A fitted model's guesses for materials that may not exist

* amorphous La48Pt34Si18 oxide: an ML model of a learned potential density 5.48 g/cm³